Estimates, from a fitted model

ML-estimated stiffness coefficient C44 [GPa]:
Si0.08Sn0.92: 24.4
PrSi3: 55
K2PtBr5.85I0.15: 8.7
Sb0.04Zr0.96: 40.5
P63/mmc Gd2Te17: 13.9
Al8DyRh4: 74
Gd0.998Eu0.002: 20.8
MoTc: 98